Surrogate-model predictions for possibly hypothetical materials (not simulated directly).

ScZr3Co4 [Pmmm, #47] by ML-DFT-r2SCAN -> reflectance at the dip 44.0 %
Sr2AlC [Pnma] by ML-r²SCAN+rVV10 -> spectral width of the indefinite-permittivity range 0.000 eV
B15H16PtN3O3S [P-1, #2] by ML-r²SCAN+rVV10 -> C13 13 GPa
Rb2Al2Ti3O10 [Fdd2] by ML-DFT-r2SCAN -> total infrared intensity 18487 km/mol
Ag6SmO8Cl [Fm-3m] by ML-r²SCAN+U -> 700–1350 nm absorption cross section per volume of a sphere in water in the small-particle limit 10.3 μm²/μm³
Sr3InN3 [P63/m] by ML-DFT-r2SCAN -> VB1–VB2 splitting 0.008 eV
GaRuRhSi [F-43m] by ML-DFT-r2SCAN -> C44 75.5 GPa
SrAg3Au [Cmcm, #63] by ML-DFT-r2SCAN -> imaginary part of the interband dielectric function at 1 eV 29.1
Ra2Cu3Ni4 [P-3m1, #164] by ML-DFT-r2SCAN -> C11 149 GPa
CaSeO4 [P2_1/c, #14] by ML-DFT-r2SCAN -> dimensionless Fröhlich coupling strength for electrons 2.96
Sr2CaSc2Ti3O12 [P1, #1] by ML-DFT-r2SCAN -> ρ_calc 4.53 g cm⁻³
MgMn2P2 [R-3m, #166] by ML-r²SCAN+SOC -> spin-orbit-induced spin splitting in the conduction band 0.0 meV
Mg2Mn3Cu4Ni3O16 [I4/mmm] by ML-r²SCAN+U -> formation energy with SOC -1.50 eV atom⁻¹
amorphous Sn15Ga19S66 by ML-r²SCAN+rVV10 (remark: a learned potential made the glass) -> avg. bond length 2.374 Å
K4Ti2OCl10 [I4/mmm] by ML-r²SCAN+rVV10 -> vibrational contribution to the free energy at 298 K -29 meV atom⁻¹
Sc3Ge [Immm, #71] by ML-DFT-r2SCAN -> imaginary part of the interband dielectric function at 1.5 eV 18.6